Estimated by a model fitted to DFT

| Crystal | System | Method | Remark | (-/2-) defect level above the top of the valence band [eV] |
|---|---|---|---|---|
| A-type La$_2$O$_3$ | C-Te pair (C$_{O}$–Te$_{O}$) | ML-estimated hybrid DFT (HSE06) | shallow levels aren't counted | 3.88 |